crystal & theory & remark & work of separation [J/m²] \\
\hline
bilayer CuI & ML-r2SCAN+rVV10 & this method failed a lab check & 0.255 \\
bilayer WO3 & ML-r2SCAN+rVV10 & this method failed a lab check & 0.423 \\
2L-Pt2TlSe3 & ML-r2SCAN+rVV10 & this method failed a lab check & 0.478 \\
2L-As2SeS2 & ML-r2SCAN+rVV10 & this method failed a lab check & 0.294 \\
2L-BiAsS4 & ML-r2SCAN+rVV10 & this method failed a lab check & 0.248 \\
2L-ZnC4H2O4(H2O)2 & ML-r2SCAN+rVV10 & this method failed a lab check & 0.621 \\
2L-FeVTe4 & ML-r2SCAN+rVV10 & this method failed a lab check & 0.370 \\
2L-Mo6PdSe6 & ML-r2SCAN+rVV10 & this method failed a lab check & 0.358 \\
2L-AsPdSe3 & ML-r2SCAN+rVV10 & this method failed a lab check & 0.374 \\
2L-PbBi2Te4 & ML-r2SCAN+rVV10 & this method failed a lab check & 0.307 \\
2L-ScOBr & ML-r2SCAN+rVV10 & this method failed a lab check & 0.213 \\
2L-NbRuTe4 & ML-r2SCAN+rVV10 & this method failed a lab check & 0.372 \\
2L-MoCuSeO6 & ML-r2SCAN+rVV10 & this method failed a lab check & 0.460 \\
2L-MnMoS4 & ML-r2SCAN+rVV10 & this method failed a lab check & 0.338 \\
2L-Sr3Ge2O5(OH)4 & ML-r2SCAN+rVV10 & this method failed a lab check & 0.418 \\
2L-LiOH & ML-r2SCAN+rVV10 & this method failed a lab check & 0.307 \\
2L-GeSi & ML-r2SCAN+rVV10 & this method failed a lab check & 0.336 \\
2L-AcPSe4 & ML-r2SCAN+rVV10 & this method failed a lab check & 0.256 \\
2L-VNi2Te3 & ML-r2SCAN+rVV10 & this method failed a lab check & 0.357 \\
2L-LuVS4 & ML-r2SCAN+rVV10 & this method failed a lab check & 0.267 \\
2L-Nb2AgTe4 & ML-r2SCAN+rVV10 & this method failed a lab check & 0.449 \\
2L-TaMn2Te3 & ML-r2SCAN+rVV10 & this method failed a lab check & 0.333 \\
2L-Ni2Al2Se5 & ML-r2SCAN+rVV10 & this method failed a lab check & 0.288 \\
2L-WCu2S4 & ML-r2SCAN+rVV10 & this method failed a lab check & 0.277 \\